# Properties predicted by machine learning for real and hypothetical materials (not simulated directly)

[ML-r2SCAN+rVV10] cubic CaSe₂ (Pa3̄, No. 205), neutral Ca vacancy defect, Ca-rich limit: formation energy E_f = 6.50 eV
[ML-r2SCAN meta-GGA] Ni3PdPt2 (P4/mmm), neutral Ni vacancy, Ni-rich: formation energy E_f = 1.15 eV
[ML-r2SCAN+rVV10] monoclinic Ag₂BeSiTeS₃ (Cm, No. 8), neutral Ag vacancy defect, Ag-rich limit: formation energy E_f = 0.28 eV
[ML-r2SCAN meta-GGA] trigonal CaCu₇O₈ (P3m1, No. 156), neutral Ca vacancy defect, Ca-rich limit: formation energy E_f = 7.24 eV
[ML-r2SCAN meta-GGA] orthorhombic Au₁₁Ge₆ (Imm2, No. 44), neutral Au vacancy defect, Au-rich limit: formation energy E_f = 0.20 eV
[ML-r2SCAN+rVV10] monoclinic CaAgZnCl₅ (C2/c, No. 15), neutral Cl vacancy defect, Cl-rich limit: formation energy E_f = 3.47 eV
[ML-r2SCAN meta-GGA] trigonal TiO₂ (P3₂21, No. 154), neutral O vacancy defect, O-rich limit: formation energy E_f = 5.79 eV
[ML-r2SCAN meta-GGA] Ca5PdAu4 (P4/mmm), neutral Pd vacancy, Pd-rich: formation energy E_f = 1.24 eV
[ML-r2SCAN meta-GGA] Ba4Se3S (I4/mmm), neutral Se vacancy, Se-rich: formation energy E_f = 5.03 eV
[ML-r2SCAN+rVV10] RbLu2CuTeSe3 (Cmcm), neutral Te vacancy, Te-rich: formation energy E_f = 3.58 eV
[ML-r2SCAN meta-GGA] orthorhombic Ga₆GeMo₅C₂ (Immm, No. 71), neutral Ga vacancy defect, Ga-rich limit: formation energy E_f = 0.62 eV
[ML-r2SCAN meta-GGA] trigonal Ti₈GePb₂C₆ (P3̄1m, No. 162), neutral Ti vacancy defect, Ti-rich limit: formation energy E_f = 4.52 eV